ML estimates (not simulated directly)

Formula & Theory & Remark & Work of separation per unit area [J/m^2] \\
\hline
V$_{3}$Si(100) [Pm$\bar{3}$n]/HfO$_{2}$(111) [Fm$\bar{3}$m] interface & ML-r2SCAN+rVV10 & this method failed a lab check & 1.98 \\
In(101) [I4/mmm]/Rb$_{2}$Se$_{3}$(010) [Cmc2$_{1}$] interface & ML-r2SCAN+rVV10 & this method failed a lab check & 0.52 \\
Pb$_{2}$O$_{3}$(100) [P2$_{1}$/c]/ScAl$_{3}$(100) [Pm$\bar{3}$m] interface & ML-r2SCAN+rVV10 & this method failed a lab check & 3.01 \\
Ir$_{3}$Si(001) [I4/mcm]/NaF(100) [Fm$\bar{3}$m] interface, fit 2 & ML-r2SCAN+rVV10 & this method failed a lab check & 0.44 \\
BN(100) [F$\bar{4}$3m]/CuInO$_{2}$(01$\bar{1}$2) [R$\bar{3}$m] interface & ML-r2SCAN+rVV10 & this method failed a lab check & 2.38 \\
P-1 HfZrO4(001) [baddeleyite (001)] on R-3m KPrS2(10-14) & ML-r2SCAN+rVV10 & this method failed a lab check & 1.00 \\
Cu(111) [Fm$\bar{3}$m]/AgAlSe$_{2}$(101) [I$\bar{4}$2d] interface & ML-r2SCAN+rVV10 & this method failed a lab check & 1.34 \\
Pm-3m SrTiO3(100) on Pnnm In4Se3(100) & ML-r2SCAN+rVV10 & this method failed a lab check & 0.66 \\
CdTe(111)A [F$\bar{4}$3m]/LaYO$_{3}$(100) [Pnma] interface & ML-r2SCAN+rVV10 & this method failed a lab check & 0.71 \\
GeTe(100) [Fm$\bar{3}$m]/YSF(0001) [P6$_{3}$/mmc] interface & ML-r2SCAN+rVV10 & this method failed a lab check & 0.39 \\
Al(111) [Fm$\bar{3}$m]/TiGa$_{3}$(112) [I4/mmm] interface, fit 3 & ML-r2SCAN+rVV10 & this method failed a lab check & 2.29 \\
ZnTe(110) [F$\bar{4}$3m]/Ca$_{2}$SnO$_{4}$(101) [Pbam] interface & ML-r2SCAN+rVV10 & this method failed a lab check & 0.64 \\